Estimates for ideal, clean interfaces

Within surrogate r2SCAN+rVV10, BaAg₅(0001) on top of Nb₃Al₂C(100) is found to have a work of separation per unit area of 2.37 J/m².
Within surrogate r2SCAN+rVV10, TiRu(100) on top of Te(101̄0) (remark: this method failed a lab check: work of separation) is found to have a work of separation per unit area of 3.15 J/m².